Surrogate-model predictions

Within ML-estimated r2SCAN+rVV10, the aluminum(001)–titanium monosilicide (210) interface (remark: this method has passed no lab check, and failed one on pairs that react) is found to have an ideal work of separation of 2.16 J m⁻².
the CsCl-type NdZn(100)/orthorhombic hafnium monosilicide (210) interface was studied in ML-estimated r2SCAN+rVV10, where its ideal work of separation equals 2.53 J m⁻².
Within ML-estimated r2SCAN+rVV10, the anti-ThCr2Si2-type La<sub>2</sub>BiO<sub>2</sub>(103)/orthorhombic ruthenium diantimonide (010) interface (remark: this method failed a lab check: work of separation) is found to have an ideal work of separation of 0.8 J m⁻².
the orthorhombic CaAg(010)/orthorhombic BaAg<sub>2</sub>(112) interface was studied in ML-estimated r2SCAN+rVV10, where its ideal work of separation equals 1.06 J m⁻².
Y(0001) on PbWO4(001) (scheelite structure) was studied in ML-estimated r2SCAN+rVV10 (remark: this method failed a lab check: a work of adhesion's change between two substrates), where its ideal work of separation equals 2.09 J m⁻².
Fm-3m Li3Sb(111) on Cmc21 Cs2Se3(110) was studied in ML-estimated r2SCAN+rVV10, where its ideal work of separation equals 0.56 J m⁻².
Within ML-estimated r2SCAN+rVV10, C2/c ZrMo2O8(001) on P4/nmm TmOI(001) is found to have an ideal work of separation of 0.2 J m⁻².
Cmce KO(111) on P63/mmc BaAgSb(0001) was studied in ML-estimated r2SCAN+rVV10, where its ideal work of separation equals 0.93 J m⁻².
the orthorhombic BaPd(010)/orthorhombic Te<sub>2</sub>SO<sub>7</sub>(010) interface was studied in ML-estimated r2SCAN+rVV10 (remark: this method failed a lab check: work of separation), where its ideal work of separation equals 0.87 J m⁻².
Within ML-estimated r2SCAN+rVV10, the trigonal tin diselenide (0001)/cubic zinc selenide (111)B interface is found to have an ideal work of separation of 0.43 J m⁻².
the tetragonal hafnium oxide (001)/rhombohedral indium fluoride (10-14) interface was studied in ML-estimated r2SCAN+rVV10, where its ideal work of separation equals 1.84 J m⁻².
Within ML-estimated r2SCAN+rVV10, P63/mcm Sc5Ge3(0001) on R-3m KPrTe2(0001) (remark: this method failed a lab check: work of separation) is found to have an ideal work of separation of 0.66 J m⁻².
the titanium(0001)–strontium oxide (110) interface was studied in ML-estimated r2SCAN+rVV10 (remark: this method failed a lab check: a work of adhesion's change between two substrates), where its ideal work of separation equals 2.28 J m⁻².
the tetragonal TiAlN<sub>2</sub>(001) [rock salt (100)]/hexagonal Ti<sub>2</sub>InN(10-10) interface was studied in ML-estimated r2SCAN+rVV10, where its ideal work of separation equals 2.02 J m⁻².
the cubic nickel monoaluminide (111)/α-Al(100) interface was studied in ML-estimated r2SCAN+rVV10, where its ideal work of separation equals 3.46 J m⁻².
Within ML-estimated r2SCAN+rVV10, the aluminum(001)–Nb-terminated niobium diboride (0001) interface (remark: this method has passed no lab check, and failed one on pairs that react) is found to have an ideal work of separation of 4.4 J m⁻².
Within ML-estimated r2SCAN+rVV10, the zinc(0001)–V-terminated vanadium diboride (0001) interface (remark: this method has passed no lab check, and failed one on pairs that react) is found to have an ideal work of separation of 3.52 J m⁻².
Within ML-estimated r2SCAN+rVV10, the cubic LaMg(100)/cubic cobalt aluminide (111) interface is found to have an ideal work of separation of 3.45 J m⁻².
Within ML-estimated r2SCAN+rVV10, the hexagonal Ti<sub>3</sub>Se<sub>4</sub>(10-10)/delafossite cuprous chromite (01-12) interface (remark: this method failed a lab check: work of separation) is found to have an ideal work of separation of 1.29 J m⁻².
the hexagonal molybdenum mononitride (10-10)/cubic carbon(100) interface was studied in ML-estimated r2SCAN+rVV10 (remark: this method failed a lab check: work of separation), where its ideal work of separation equals 5.83 J m⁻².
Within ML-estimated r2SCAN+rVV10, the cubic silicon(100)/cubic yttrium nitride (100) interface is found to have an ideal work of separation of 1.51 J m⁻².
the hexagonal zirconium(10-11)/orthorhombic InSbS<sub>3</sub>(001) interface was studied in ML-estimated r2SCAN+rVV10 (remark: this method failed a lab check: work of separation), where its ideal work of separation equals 3.5 J m⁻².
Within ML-estimated r2SCAN+rVV10, the orthorhombic dimolybdenum carbide (010)/rutile ruthenium dioxide (101) interface is found to have an ideal work of separation of 3.88 J m⁻².
Within ML-estimated r2SCAN+rVV10, the gallium(010)–calcium oxide (001) interface (remark: this method failed a lab check: a work of adhesion's change between two substrates) is found to have an ideal work of separation of 0.68 J m⁻².